Surrogate-model predictions

* m-zirconia, La$_\text{Zr}$–Zn$_\text{Zr}$: estimated hybrid DFT (HSE06) E$_{b}$ (La$_\text{Zr}^{-1}$ + Zn$_\text{Zr}^{-2}$ -> (La$_\text{Zr}$–Zn$_\text{Zr}$)$^{-3}$, energy released on pairing) 0.01 eV
* monoclinic hafnium oxide, N$_\text{O}$–N$_\text{O}$: surrogate hybrid DFT (HSE06) E$_{b}$ (N$_\text{O}^{0}$ + N$_\text{O}^{+2}$ -> (N$_\text{O}$–N$_\text{O}$)$^{+2}$, energy released on pairing) 3.17 eV
* β-silicon nitride in P6$_{3}$/m, no. 176, La$_\text{Si}$–K$_\text{i}$: estimated hybrid DFT (HSE06) E$_{b}$ (La$_\text{Si}^{0}$ + K$_\text{i}^{+1}$ -> (La$_\text{Si}$–K$_\text{i}$)$^{+1}$, energy released on pairing) 0.56 eV
* wurtzite gallium nitride, C$_\text{N}$–La$_\text{Ga}$: ML-estimated hybrid DFT (HSE06) E$_{b}$ (C$_\text{N}^{-1}$ + La$_\text{Ga}^{0}$ -> (C$_\text{N}$–La$_\text{Ga}$)$^{-1}$, energy released on pairing) -0.35 eV
* low quartz (silica), Sc$_\text{Si}$–Na$_\text{i}$: estimated hybrid DFT (HSE06) E$_{b}$ (Sc$_\text{Si}^{0}$ + Na$_\text{i}^{+1}$ -> (Sc$_\text{Si}$–Na$_\text{i}$)$^{+1}$, energy released on pairing) 0.59 eV
* zinc-blende cadmium telluride, Cr$_\text{i}$–Li$_\text{i}$: surrogate hybrid DFT (HSE06) E$_{b}$ (Cr$_\text{i}^{0}$ + Li$_\text{i}^{+1}$ -> (Cr$_\text{i}$–Li$_\text{i}$)$^{+1}$, energy released on pairing) 0.22 eV
* wurtzite AlN in P63mc, P on N's site next to Re on Al's site: ML-hybrid DFT (HSE06) E$_{b}$ (P$_\text{N}^{0}$ + Re$_\text{Al}^{0}$ -> (P$_\text{N}$–Re$_\text{Al}$)$^{0}$, energy released on pairing) 0.73 eV
* zinc-blende indium phosphide in F$\bar{4}$3m, no. 216, Ga$_\text{P}$–Li$_\text{i}$: ML-predicted hybrid DFT (HSE06) E$_{b}$ (Ga$_\text{P}^{-2}$ + Li$_\text{i}^{+1}$ -> (Ga$_\text{P}$–Li$_\text{i}$)$^{-1}$, energy released on pairing) 0.81 eV
* hexagonal boron nitride, Be$_\text{B}$–Se$_\text{N}$: surrogate hybrid DFT (HSE06) E$_{b}$ (E$_{F}$ at midgap, energy released on pairing) 1.75 eV
* B4 zinc oxide, Ge$_\text{Zn}$–Zr$_\text{Zn}$: surrogate hybrid DFT (HSE06) E$_{b}$ (neutral defects, energy released on pairing) 0.41 eV
* bixbyite indium oxide in Ia$\bar{3}$, no. 206, Mn$_\text{In}$–S$_\text{O}$: ML-predicted hybrid DFT (HSE06) E$_{b}$ (Mn$_\text{In}^{+2}$ + S$_\text{O}^{+4}$ -> (Mn$_\text{In}$–S$_\text{O}$)$^{+6}$, energy released on pairing) -0.33 eV
* wurtzite beryllium oxide in P6$_{3}$mc, no. 186, Ti$_\text{Be}$–H$_\text{i}$: ML-hybrid DFT (HSE06) E$_{b}$ (Ti$_\text{Be}^{0}$ + H$_\text{i}^{-1}$ -> (Ti$_\text{Be}$–H$_\text{i}$)$^{-1}$, energy released on pairing) 1.08 eV
* β-gallium oxide, As$_\text{O}$–Ge$_\text{Ga}$: estimated hybrid DFT (HSE06) E$_{b}$ (E$_{F}$ at midgap, energy released on pairing) -0.05 eV
* rutile germanium dioxide in P4$_{2}$/mnm, no. 136, Al$_\text{Ge}$–Si$_\text{Ge}$: ML-predicted hybrid DFT (HSE06) E$_{b}$ (Al$_\text{Ge}^{0}$ + Si$_\text{Ge}^{0}$ -> (Al$_\text{Ge}$–Si$_\text{Ge}$)$^{0}$, energy released on pairing) 0.14 eV
* carbon (C) in Fd$\bar{3}$m, no. 227, Ti$_\text{C}$–C$_\text{i}$: estimated hybrid DFT (HSE06) E$_{b}$ (Ti$_\text{C}^{+1}$ + C$_\text{i}^{+1}$ -> (Ti$_\text{C}$–C$_\text{i}$)$^{+2}$, energy released on pairing) 3.4 eV
* hafnium silicate (HfSiO$_{4}$) in I4$_{1}$/amd, no. 141, Zn$_\text{Si}$–Va$_\text{Si}$: ML-hybrid DFT (HSE06) E$_{b}$ (Zn$_\text{Si}^{-1}$ + Va$_\text{Si}^{0}$ -> (Zn$_\text{Si}$–Va$_\text{Si}$)$^{-1}$, energy released on pairing) 0.87 eV
* hexagonal lanthanum oxide, C$_\text{O}$–Si$_\text{La}$: ML-estimated hybrid DFT (HSE06) E$_{b}$ (C$_\text{O}^{-2}$ + Si$_\text{La}^{+1}$ -> (C$_\text{O}$–Si$_\text{La}$)$^{-1}$, energy released on pairing) 1.56 eV
* romarchite (tin monoxide), Ge$_\text{Sn}$–Ge$_\text{Sn}$: ML-hybrid DFT (HSE06) E$_{b}$ (E$_{F}$ at midgap, energy released on pairing) -0.03 eV
* 4H-silicon carbide in P6$_{3}$mc, no. 186, F$_\text{C}$–Mn$_\text{i}$: ML-predicted hybrid DFT (HSE06) E$_{b}$ (neutral defects, energy released on pairing) 2.58 eV
* corundum (alumina), S$_\text{O}$–Te$_\text{O}$: ML-predicted hybrid DFT (HSE06) E$_{b}$ (E$_{F}$ at midgap, energy released on pairing) 0.52 eV
* MgO in Fm-3m, La on Mg's site next to Te on O's site: estimated hybrid DFT (HSE06) E$_{b}$ (E$_{F}$ at the CBM, energy released on pairing) 0.19 eV
* tetragonal rutile tin dioxide, F$_\text{O}$–La$_\text{Sn}$: ML-estimated hybrid DFT (HSE06) E$_{b}$ (neutral defects, energy released on pairing) 3.02 eV
* CuAu-I ordered In$_{0.5}$Ga$_{0.5}$As, Fe$_\text{In}$–Sn$_\text{Ga}$, alloy in an ordered configuration: ML-hybrid DFT (HSE06) E$_{b}$ (Fe$_\text{In}^{0}$ + Sn$_\text{Ga}^{+1}$ -> (Fe$_\text{In}$–Sn$_\text{Ga}$)$^{+1}$, energy released on pairing) 0.05 eV
* InGaZnO4 in P2/m, K on Zn's site next to W on Ga's site, an ordered alloy: surrogate hybrid DFT (HSE06) E$_{b}$ (E$_{F}$ at midgap, energy released on pairing) 1.08 eV